Surrogate-model predictions

Q: What does estimated r2SCAN+rVV10 give for a Be (0001) coating on Li2SiO3 (100) (remark: this method failed a lab check: a work of adhesion's change between two substrates)?
A: The work of separation (WoS) is 0.46 J/m2.

Q: What does estimated r2SCAN+rVV10 give for SrHg (111) [Pm-3m] on a Na2Se (110) [Fm-3m] substrate (remark: this method failed a lab check: work of separation)?
A: The work of interfacial separation is 0.73 J/m2.

Task: estimate the estimated r2SCAN+rVV10 result for ScAl3 (100) [Pm-3m] on a ZrSi2 (010) [Cmcm] substrate.
Answer: work of interfacial separation 2.92 J/m2

Task: estimate the estimated r2SCAN+rVV10 result for LaSn3 (110) [Pm-3m] on a PbClF (001) [P4/nmm] substrate (remark: this method failed a lab check: work of separation).
Answer: work of interfacial separation 0.57 J/m2

Q: What does estimated r2SCAN+rVV10 give for TiGa3 (101) [I4/mmm] on a Sr2ZnN2 (001) [I4/mmm] substrate (remark: this method failed a lab check: work of separation)?
A: The work of interfacial separation is 1.03 J/m2.

Q: What does estimated r2SCAN+rVV10 give for TiAl(101) on TiSi2(010) (C54 structure) (remark: this method has passed no lab check, and failed one on pairs that react)?
A: The work of separation (WoS) is 3.34 J/m2.

Task: estimate the estimated r2SCAN+rVV10 result for YNi2 (111) [Fd-3m] on a PrB6 (111) [Pm-3m] substrate.
Answer: work of interfacial separation 2.64 J/m2

Task: estimate the estimated r2SCAN+rVV10 result for HoTe (100) [Fm-3m] on a ScPt3 (110) [Pm-3m] substrate.
Answer: work of interfacial separation 2.77 J/m2

Q: What does estimated r2SCAN+rVV10 give for a Pd (111) coating on Mo-terminated MoB2 (0001) (remark: this method has passed no lab check, and failed one on pairs that react)?
A: The work of separation (WoS) is 4.67 J/m2.

Q: What does estimated r2SCAN+rVV10 give for FeCo (110) [Pm-3m] on a La2O3 (110) [Ia-3] substrate (remark: this method failed a lab check: work of separation)?
A: The work of interfacial separation is 1.13 J/m2.

Q: What does estimated r2SCAN+rVV10 give for ZrSiO4 (100) [I41/amd] on a ScNiBi (110) [F-43m] substrate?
A: The work of interfacial separation is 1.75 J/m2.

Q: What does estimated r2SCAN+rVV10 give for AuSn (10-11) [P63/mmc] on a HfN (100) [Fm-3m] substrate?
A: The work of interfacial separation is 1.97 J/m2.

Task: estimate the estimated r2SCAN+rVV10 result for Ni3N (0001) [P6322] on a Ni2In3 (10-10) [P-3m1] substrate.
Answer: work of interfacial separation 3.34 J/m2

Q: What does estimated r2SCAN+rVV10 give for P63/mmc WSe2(0001) on I41/a BaWO4(101)?
A: The work of interfacial separation is 0.28 J/m2.

Q: What does estimated r2SCAN+rVV10 give for Ba2Nb5O9 (001) [P4/mmm] on an YMg (110) [Pm-3m] substrate?
A: The work of interfacial separation is 1.77 J/m2.

Task: estimate the estimated r2SCAN+rVV10 result for Ba3V2O8 (0001) [R-3m] on a ZrO2 (210) [Pca21] substrate.
Answer: work of interfacial separation 0.95 J/m2

Task: estimate the estimated r2SCAN+rVV10 result for ZrTe3 (001) [P21/m] on a Sc5Si3 (10-10) [P63/mcm] substrate.
Answer: work of interfacial separation 1.98 J/m2

Q: What does estimated r2SCAN+rVV10 give for Fm-3m Ni(111) on Cmc21 Y3GaO6(110) (remark: this method failed a lab check: work of separation)?
A: The work of interfacial separation is 1.13 J/m2.

Task: estimate the estimated r2SCAN+rVV10 result for NdSb (100) [Fm-3m] on a Sc3InN (100) [Pm-3m] substrate.
Answer: work of interfacial separation 1.99 J/m2

Task: estimate the estimated r2SCAN+rVV10 result for a TiAl (101) coating on Sc2Si2O7 (110) (remark: this method failed a lab check: a work of adhesion's change between two substrates).
Answer: work of separation (WoS) 1.31 J/m2

Q: What does estimated r2SCAN+rVV10 give for NiAl(110) on CaMoO4(112) (scheelite structure) (remark: this method failed a lab check: a work of adhesion's change between two substrates)?
A: The work of separation (WoS) is 0.65 J/m2.

Task: estimate the estimated r2SCAN+rVV10 result for VB (001) [Cmcm] on a NbN (10-11) [P-6m2] substrate.
Answer: work of interfacial separation 7.13 J/m2

Q: What does estimated r2SCAN+rVV10 give for CaPtO3 (010) [Cmcm] on a ZrO2 (101) [P42/nmc] substrate?
A: The work of interfacial separation is 1.44 J/m2.

Q: What does estimated r2SCAN+rVV10 give for Mn2Au (001) [I4/mmm] on a HoMg (100) [Pm-3m] substrate?
A: The work of interfacial separation is 2.78 J/m2.

Q: What does estimated r2SCAN+rVV10 give for YAg (110) [Pm-3m] on a Rh (111) [Fm-3m] substrate?
A: The work of interfacial separation is 3.92 J/m2.

Task: estimate the estimated r2SCAN+rVV10 result for TaIr3 (100) [Pm-3m] on a Ra (100) [Im-3m] substrate.
Answer: work of interfacial separation 1.96 J/m2

Q: What does estimated r2SCAN+rVV10 give for ScGe (111) [Cmcm] on a C (111) [Fd-3m] substrate (remark: this method failed a lab check: work of separation)?
A: The work of interfacial separation is 4.22 J/m2.

Task: estimate the estimated r2SCAN+rVV10 result for Fm-3m Cu(100) on Pm-3n V3Ge(100).
Answer: work of interfacial separation 3.3 J/m2

Q: What does estimated r2SCAN+rVV10 give for Ir2P (110) [Fm-3m] on a ThO2 (110) [Fm-3m] substrate (remark: this method failed a lab check: work of separation)?
A: The work of interfacial separation is 1.77 J/m2.

Task: estimate the estimated r2SCAN+rVV10 result for Os (10-11) [P63/mmc] on an YN (100) [Fm-3m] substrate (remark: this method failed a lab check: work of separation).
Answer: work of interfacial separation 2.21 J/m2

Task: estimate the estimated r2SCAN+rVV10 result for Pd2B (010) [Pnnm] on a FeAl3Si2 (100) [Pbcn] substrate.
Answer: work of interfacial separation 3.07 J/m2

Task: estimate the estimated r2SCAN+rVV10 result for Pa (101) [I4/mmm] on an AgTaF6 (001) [P42/mcm] substrate (remark: this method failed a lab check: work of separation).
Answer: work of interfacial separation 1.79 J/m2